Surrogate-model predictions

ML-predicted HSE06 run on monoclinic HfO2, interstitial Na adjacent to the Nb-on-Hf substitution finished: binding energy for all-neutral constituents = 1.52 eV
estimated HSE06 run on monoclinic ZrO2 [P21/c], Mn_Zr-Na_i pair finished: pair binding energy for a Fermi level at the host's own trapped hole's level = -0.03 eV
ML-estimated HSE06 run on diamond cubic Si [Fd-3m], interstitial Mn paired with an extra, interstitial Si atom finished: binding energy, neutral complex from neutral partners = 2.36 eV
surrogate HSE06 run on wurtzite AlN, Y at an Al site beside As at a N site finished: defect-pair binding energy for As_N(0) + Y_Al(0) → As_N–Y_Al(0) = -0.19 eV
ML-estimated HSE06 run on α-Al2O3, Be substituting for Al paired with a S_O substitution finished: binding energy at E_F = the conduction band's bottom = 0.65 eV
surrogate HSE06 run on 4H-SiC, complex of Cu substituting for C and an O_C substitution finished: fixed-charge binding energy for Cu_C(-2) + O_C(+2) → Cu_C–O_C(0) = 2.57 eV
surrogate HSE06 run on Hf0.5Zr0.5O2 in hafnia's polar orthorhombic form, with Hf and Zr in alternate (001) planes, one Ag atom in place of a host Hf atom paired with Sc substituting for Hf at nearest-neighbour distance finished: fixed-charge binding energy (q = -1) = 0.56 eV